Estimated by a model fitted to DFT

We ran ML-estimated r2SCAN+rVV10 on Fdd2 Au2O3(110) on Pnma LaFeO3(110) and found that its work of separation is 1.63 J/m^2.
When an Al(001) coating on β-NaFeO2-structured LiGaO2(100) is calculated with ML-estimated r2SCAN+rVV10 (remark: this method failed a lab check: a work of adhesion's change between two substrates), the work of separation is 2.02 J/m^2.
We ran ML-estimated r2SCAN+rVV10 on Sc2Si2O7(110) [C2/m] with a TaIr3(100) [Pm-3m] overlayer (remark: this method failed a lab check: work of separation) and found that its work of separation is 1.84 J/m^2.
We ran ML-estimated r2SCAN+rVV10 on PtGe2(010) [Pnnm] with a MoO2(100) [P21/c] overlayer and found that its work of separation is 1.16 J/m^2.
When Zr5Te4(110) [I4/m] with a TmMg(100) [Pm-3m] overlayer is calculated with ML-estimated r2SCAN+rVV10, the work of separation is 1.74 J/m^2.
When Na(110) [Im-3m] with a Cr(111) [Im-3m] overlayer is calculated with ML-estimated r2SCAN+rVV10, the work of separation is 1.25 J/m^2.
We ran ML-estimated r2SCAN+rVV10 on Pm-3m TiTc(100) on Im-3m W(110) and found that its work of separation is 5.9 J/m^2.
When Sb(0001) on Al-ended AlB2(0001) (aluminium diboride structure) is calculated with ML-estimated r2SCAN+rVV10 (remark: this method has passed no lab check, and failed one on pairs that react), the work of separation is 0.58 J/m^2.
We ran ML-estimated r2SCAN+rVV10 on Pnma Ni2Si(001) on P4/mmm MnAl(001) and found that its work of separation is 4.11 J/m^2.
When a Ga(010) coating on fluorite-structured CaF2(111) is calculated with ML-estimated r2SCAN+rVV10 (remark: this method failed a lab check: a work of adhesion's change between two substrates), the work of separation is 0.31 J/m^2.
When YZn(110) [Pm-3m] with a Ho(10-11) [P63/mmc] overlayer is calculated with ML-estimated r2SCAN+rVV10, the work of separation is 2.22 J/m^2.
When Pnma Ru2Si(010) on Ibam Ba2ZnBi2(010) is calculated with ML-estimated r2SCAN+rVV10 (remark: this method failed a lab check: work of separation), the work of separation is 1.55 J/m^2.
When Ni3Sn4(001) [C2/m] with a NbIr3(100) [Pm-3m] overlayer is calculated with ML-estimated r2SCAN+rVV10, the work of separation is 3.82 J/m^2.
We ran ML-estimated r2SCAN+rVV10 on TaN(100) [Fm-3m] with a TaB2(0001) [P6/mmm] overlayer and found that its work of separation is 4.02 J/m^2.
We ran ML-estimated r2SCAN+rVV10 on IrSb3(110) [Im-3] with a Ca3PN(110) [Pm-3m] overlayer and found that its work of separation is 1.67 J/m^2.
We ran ML-estimated r2SCAN+rVV10 on CdSe(100) [F-43m] with a BaS(100) [Fm-3m] overlayer and found that its work of separation is 0.68 J/m^2.